Output of a DFT surrogate for real and hypothetical materials

Formula	Space group	Functional	Result
Li3NbSe4	Pmn21, no. 31	ML-HSE06 hybrid DFT	electronic contribution to the dielectric constant 4.53
Ta3Nb6Co3Si7	P4/mmm, no. 123	ML-r2SCAN meta-GGA	incompressibility 222 GPa
nickel monoaluminide (110)/silica (100) (rutile structure) interface	-	ML-r²SCAN+rVV10 with HSE06 band edges	electron injection barrier 2.63 eV
Y2Cu3ZnGa4	P-4m2, no. 115	ML-r2SCAN meta-GGA	rigidity modulus 46.5 GPa